Estimates for ideal, clean interfaces

- Pbcn FeAl3Si2(001) on P42/mnm FeGa3(101): estimated r2SCAN+rVV10 (remark: this method failed a lab check: work of separation) work of separation (WoS) 2.76 J/m2